These notes report only estimates from a machine-learned model of what the named methods would give, not calculations or measurements. Some random noise has been added.

For the Eb (positive = bound) for neutral pair from neutral constituents of a complex of a Te dopant on an O site and a Zr dopant on a Mg site (Te_O–Zr_Mg) in rock-salt magnesium oxide, estimated DFT-HSE06 yields -0.5 eV.
In the estimated DFT-HSE06 description of Au on Ge's site next to N on Si's site in zinc-blende SiGe (F-43m, an ordered alloy), the Eb (neutral pair from neutral constituents, > 0 is attractive) is 1.4 eV.
Estimated DFT-HSE06 | As_Ge-Hf_Ge in zincblende Si0.5Ge0.5 (F-43m, ordered alloy) | binding energy Eb (positive if bound) for neutral defects | 0.4 eV
Going by estimated DFT-r2SCAN, the segregation energy per atom (most stable interface position minus a position inside the semiconductor) for CaBi2 (relaxed from COD 7226121) on Si(001) with the Sc_i defect at the interface (remark: an idealized interface) should be about -1.87 eV.
The estimated DFT-HSE06 binding energy of the complex (neutral defects, energy cost of separating the pair) for a titanium substitutional on lanthanum paired with a ruthenium substitutional on lanthanum in rhombohedral AlLaO₃ is about 1.11 eV.
Density functional theory with estimated DFT-HSE06 puts the pairing energy (neutral defects, energy cost of separating the pair) for the complex formed by a Hf-on-Ga substitution and an As-on-Sb substitution in zinc blende GaSb at 0.62 eV.
Applied to an extra H atom between lattice sites at the plane of contact between LaGe (relaxed from COD 7222537) and Si(001) (remark: an idealized interface), estimated DFT-r2SCAN gives the segregation energy per dopant atom as -2.3 eV.
Property: complex binding energy (> 0 is attractive) for neutral defects; system: the Sr–Au complex (Sr$_{Ge}$–Au$_{i}$) in diamond-cubic Ge; estimated DFT-HSE06 value: about 2.2 eV.
In the estimated DFT-HSE06 description of Ru on Ge's site next to Y on Si's site in zinc-blende SiGe (F-43m, an ordered alloy), the complex binding energy (energy released on pairing) for neutral pair from neutral constituents is about 2.0 eV.
Using estimated DFT-r2SCAN, we find that the segregation energy (energy change on moving the dopant from inside the semiconductor to its most stable interface site) for an interstitial Co atom at the Ti/SiGe(001) interface (remark: an idealized interface) is -2.49 eV.
Result for NbGe2 on Si(110) with an interstitial F atom at the interface (remark: an idealized interface), estimated DFT-r2SCAN level, minimum segregation energy (interface minus semiconductor interior, at the most favourable site): -1.5 eV.
This section concerns vanadium on Al's site next to interstitial Na in α-Al2O3 (R-3c), whose binding energy (positive if they attract) (between neutral defects) in estimated DFT-HSE06 is about 1.3 eV.
Density functional theory with estimated DFT-HSE06 puts the pair binding energy (neutral defects, > 0 is attractive) for a La(Cu)-Te(O) pair in cuprite cuprous oxide at -0.1 eV.
The table lists the estimated r2SCAN+rVV10 relaxed work of separation (impurity left on the energetically preferred surface) for the In(101)/β-gallia-type Al2O3(100) stack with Cl at a dose of 2.3e14 cm^-2 between the layers (remark: this method failed a lab check: a work of adhesion's change between two substrates) as 0.5 J m⁻².
